Machine-learning estimates, not calculations

According to estimated r2SCAN+rVV10, I-42m Cu2ZnSiTe4(001) on C2/m BiSe2(100) has a work of separation of 0.6 J/m².
According to estimated r2SCAN+rVV10, a film of LaGa2(0001) (P6/mmm) on YPt3(111) (Pm-3m) has a work of separation of 2.85 J/m².
According to estimated r2SCAN+rVV10, P-6m2 MoP(10-10) on R-3m RbNdSe2(0001) (remark: this method failed a lab check: work of separation) has a work of separation of 0.45 J/m².
According to estimated r2SCAN+rVV10, a film of Ti5Si3(10-11) (P63/mcm) on KNdS2(0001) (R-3m) (remark: this method failed a lab check: work of separation) has a work of separation of 0.55 J/m².
At the estimated r2SCAN+rVV10 level, Pm-3m HfIr3(100) on I4/mcm Cr5B3(101) shows a work of separation of 6.21 J/m².
At the estimated r2SCAN+rVV10 level, a film of Cu(111) (Fm-3m) on CaSb2O6(10-11) (P-31m) (remark: this method failed a lab check: work of separation) shows a work of separation of 1.49 J/m².
At the estimated r2SCAN+rVV10 level, Pm-3m NbRh3(110) on I4/mcm TiSb2(101) shows a work of separation of 3.64 J/m².
According to estimated r2SCAN+rVV10, Be(0001) on OsO2(110) (rutile structure) (remark: this method has passed no lab check, and failed one on pairs that react) has a work of separation of 3.16 J/m².
At the estimated r2SCAN+rVV10 level, a film of SrY2O4(100) (Pnma) on KYS2(0001) (R-3m) shows a work of separation of 0.92 J/m².
According to estimated r2SCAN+rVV10, Fm-3m TiC(100) on I41md TaAs(101) has a work of separation of 2.17 J/m².
According to estimated r2SCAN+rVV10, a film of FeSe2(010) (Pnnm) on CaO(100) (Fm-3m) has a work of separation of 0.47 J/m².
According to estimated r2SCAN+rVV10, Ccce AuSn4(001) on Fm-3m CdF2(111) (remark: this method failed a lab check: work of separation) has a work of separation of 0.41 J/m².
At the estimated r2SCAN+rVV10 level, a film of Pt3Si(110) (C2/m) on LaAlO3(0001) (R-3c) (remark: this method failed a lab check: work of separation) shows a work of separation of 1.46 J/m².
At the estimated r2SCAN+rVV10 level, a film of YGa2(11-20) (P6/mmm) on Cs2SnCl6(111) (Fm-3m) (remark: this method failed a lab check: work of separation) shows a work of separation of 1.12 J/m².
According to estimated r2SCAN+rVV10, a film of Ag2F(10-10) (P-3m1) on NbIr(101) (P4/mmm) has a work of separation of 2.47 J/m².
At the estimated r2SCAN+rVV10 level, a Sr(111) coating on fluorite-type ThO2(111) (remark: this method failed a lab check: a work of adhesion's change between two substrates) shows a work of separation of 0.6 J/m².